However they are worded, all statements below give machine-learned estimates of the named method's results, not calculations or measurements. Some random noise has been added.

With the estimated HSE06 functional, the neutral-pair binding energy (positive when the pair is more stable than its separate neutral parts) for the first-neighbour pair formed by interstitial Na and Co substituting for Si in Si works out to 1.4 eV.
With exchange and correlation described by estimated HSE06, the neutral complex binding energy for the nearest-neighbour pair of an extra Zr atom between lattice sites and a single Re atom replacing Zr in ZrSiO4 (I41/amd) is 6.3 eV.
The short answer is that the estimated HSE06 pairing energy (isolated neutral defects minus neutral pair, positive if bound) for a pair of adjacent defects in fluorite CaF2 comprising an extra C atom between lattice sites and one La atom in place of a host Ca atom is 4.8 eV.
We report the estimated HSE06 pair binding energy (neutral charge states, negative if unbound) for SiGe, ordered as zinc blende (the real alloy is random) with the Sb-on-Ge substitution sitting right next to the Hf_Ge substitutional defect as 0.61 eV.
Question: For In2O3 with Cu at an interstitial site sitting right next to a single vanadium interstitial (remark: all defects neutral), what is the pair binding energy in estimated HSE06? Answer: 0.1 eV.
Turning to Be on a host lattice site at the buried interface of TiNiGa (relaxed from COD 1522447)-covered Ge(110) (remark: an idealized interface), the estimated r2SCAN solute segregation energy (energy with the dopant at its preferred interface site less that with it in the semiconductor) amounts to -1.2 eV.
Within the estimated HSE06 approximation, the pair stabilization energy (energy saved by combining two neutral defects into a neutral complex) for a complex of the Cu_Si substitutional defect and the Hf interstitial at nearest-neighbour separation in HfSiO4 takes the value 10.59 eV.
Modelling the Sn(100)/β-gallia-type Al2O3(100) junction incorporating F at 0.40 monolayer coverage (remark: not checked against measurements) with estimated r2SCAN, one finds that the relaxed interfacial work of separation is 0.3 J/m².
Entry for a layer of Pd(111) on a substrate of baddeleyite-type ZrO2(111) with O at 4.0 atoms per nm² sandwiched between them (remark: this method failed a lab check: a work of adhesion's change between two substrates): estimated r2SCAN+rVV10 relaxed adhesion energy (work per area to split the interface, minimized over which surface keeps the impurity) = 1.18 J/m².
The estimated HSE06 number for the overall binding energy of the As3AlV complex in Si (Fd-3m) (remark: all defects neutral) is 6.56 eV.
System: the S interstitial in the first coordination shell of Te substituting for Ge in germanium (remark: all defects neutral); functional: estimated HSE06; pair binding energy: 0.6 eV.
Property: interfacial segregation energy; system: Sc3In on Si(110) with Ag at an interstitial site at the interface (remark: an idealized interface); estimated r2SCAN value: about -1.96 eV.
Note on Pd(001) on MgO(110) (rock salt structure) with a sheet density of 1.4e15 C atoms per cm² trapped beneath the film (remark: not checked against measurements): relaxed work of separation (impurity left on the energetically preferred surface) with estimated r2SCAN is 1.50 J/m².
